The numbers that follow are not calculations or measurements: all are machine-learned estimates of what the specified method would give. Some random noise has been added.

Applied to the Pt–Sc complex (Pt_Y–Sc_i) in C-type yttrium oxide, ML-predicted HSE06 hybrid DFT gives the binding energy Eb (neutral defects, positive if bound) as about 5.41 eV.
[ML-predicted HSE06 hybrid DFT] The association energy for neutral pair from neutral constituents (positive if bound) for the V_O–B_Ti complex in rutile TiO₂ is 3.5 eV.
Modelling the (B_Ga + Ti_Ga) complex in zincblende gallium monoarsenide (#216) with ML-predicted HSE06 hybrid DFT, one finds that the E_b (neutral defects, positive = bound) is about 0.46 eV.
For the P_{S}–Cd_{Zn} center in cubic zinc monosulfide, the binding energy (positive if they attract) (between neutral defects) at the ML-predicted HSE06 hybrid DFT level of theory is about 1.4 eV.
Checked the ML-predicted HSE06 hybrid DFT pair binding energy (energy of the isolated neutral defects minus that of the neutral pair) for a single Zr atom replacing Mo in the first coordination shell of a single vanadium adatom in 1L-MoS2 and got 1.9 eV.
Property: binding energy E_b (positive if bound) for neutral pair from neutral constituents; system: a vacancy of S next to interstitial Cl in 2H-MoS2 (P63/mmc); ML-predicted HSE06 hybrid DFT value: about 4.6 eV.
In this work, the E_bind (positive if bound) for neutral pair from neutral constituents for a defect pair of interstitial Pd and O-site C in quartz-type germanium oxide at the ML-predicted HSE06 hybrid DFT level is about 4.5 eV.
We report the ML-predicted HSE06 hybrid DFT pair binding energy for an extra Na atom on the monolayer and Ti on the W sublattice side by side in 1L-WS2 (remark: all defects neutral) as 2.2 eV.
The table lists the ML-predicted HSE06 hybrid DFT binding energy (positive if they attract) (between neutral defects) for Bi_O–Ta_i in zircon-type ZrSiO4 as about 4.1 eV.
